Rough figures, taken from calculations and perturbed at random.

Approximate DFT-HSE06 migration barrier (within the (0 0 1) plane) for Ta diffusing interstitially in rutile SnO₂ (P4₂/mnm, 3+ charge state) (remark: At the lowest form or the saddle a carrier is only weakly bound, and spreads over much of the supercell): 1.8 eV.
Question: For vacancy-assisted diffusion of substitutional Nb on Ti sites in hcp Ti (P6₃/mmc), what is the migration barrier (within the (0 0 1) plane) in approximate DFT-r2SCAN? Answer: 0.39 eV.
Question: For K diffusing interstitially in bixbyite Sc₂O₃ (Ia3̄, 1+ charge state), what is the migration barrier (in all three dimensions) in approximate DFT-HSE06? Answer: 1.59 eV.
Turning to Pd diffusing interstitially in hexagonal La₂O₃ (P3̄m1, 2+ charge state), the approximate DFT-HSE06 migration barrier (within the (0 0 1) plane) amounts to 2.28 eV.
Note that the approximate DFT-r2SCAN migration barrier (within the (0 0 1) plane) for Na diffusing interstitially in hexagonal La₂O₃ (P3̄m1, 1+ charge state) is 2.10 eV.
The approximate DFT-HSE06 functional places the migration barrier (in all three dimensions) for Sn diffusing interstitially in Ge (2+ charge state) at about 1.61 eV.
The migration barrier (within the (0 0 1) plane) that approximate DFT-r2SCAN assigns to Pt diffusing interstitially in AlN (neutral charge state) is 1.68 eV.
Applied to Au diffusing interstitially in β-Si₃N₄ (P6₃/m, 1- charge state), approximate DFT-HSE06 gives the migration barrier (along [0 0 1]) as 0.32 eV.
Estimated migration barrier (in all three dimensions) for Fe diffusing interstitially in MgO (neutral charge state, unpaired electrons: 2) (approximate DFT-HSE06): 0.10 eV.
In this work, the migration barrier (in all three dimensions) for Br diffusing interstitially in wurtzite BeO (P6₃mc, 1- charge state) at the approximate DFT-HSE06 level is about 2.18 eV.
Modelling vacancy-assisted diffusion of substitutional Si on Ga sites in GaP (2- charge state) with approximate DFT-HSE06, one finds that the migration barrier (in all three dimensions) is 3.0 eV.
At the approximate DFT-HSE06 level, the migration barrier (along [0 1 0]) for Zn diffusing interstitially in orthorhombic YF₃ (Pnma, 2+ charge state) is 1.5 eV.
Modelling vacancy-assisted diffusion of substitutional P on As sites in AlAs (1+ charge state) (remark: The lowest form's or the saddle's largest moves, in the smaller cell and then in HSE06, add up to over 0.8 Å, so HSE06's value is less sure) with approximate DFT-HSE06, one finds that the migration barrier (in all three dimensions) is about 2.48 eV.
What does approximate DFT-HSE06 give for the migration barrier (in all three dimensions) of Al migration by the vacancy mechanism in CdTe (F-43m, zinc-blende, on Cd's site, paired with a vacancy of Cd, charge -1)? about 1.7 eV.
With approximate DFT-r2SCAN, the migration barrier (in all three dimensions) for vacancy-assisted diffusion of substitutional Ti on W sites in W is about 2.45 eV.
Property: migration barrier (within the (0 0 1) plane); system: Pd migration by the interstitial mechanism in GaN (P63mc, wurtzite, charge 0); approximate DFT-r2SCAN value: about 1.2 eV.
